Values estimated by a neural network for possibly hypothetical materials (not first-principles results)

Compound, Symmetry, Theory, Mean electron effective mass [electron masses]
Bi₂HKO₈Zr, No. 13, ML-r²SCAN, 0.54
Fr₃H₈C₃N₄Cl₂, No. 25, ML-r2SCAN+rVV10, 0.82
MnSb₄Se₇, No. 8, ML-r2SCAN+rVV10, 0.237
AcNbO₄, No. 141, ML-r²SCAN, 0.84
BaYCuTe2S, Cmcm, ML-r2SCAN+rVV10, 0.45
Cs₂PbSi, No. 122, ML-r²SCAN, 0.76
Au₂B₈H₁₆N₈Zn, No. 12, ML-r2SCAN+rVV10, 0.70
MgS₃Sr, No. 194, ML-r2SCAN+U, 0.51
YAlInN3, Pnn2, ML-r2SCAN+rVV10, 0.30
MgCu3As4Pb3O17, P63/mmc, ML-r²SCAN, 10.2
LiICl, I4/mmm, ML-r2SCAN+rVV10, 0.57
CaSc3Fe3PbO12, P1, ML-r2SCAN+U, 1.56
H₆Na₃V, No. 61, ML-r2SCAN+rVV10, 4.0
BaLaGaS4, R-3, ML-r2SCAN+rVV10, 0.99
CrSSe₃Si₂TeTl, No. 14, ML-r2SCAN+rVV10, 1.94
AmF₆KRb₂, No. 139, ML-r2SCAN+U, 14.9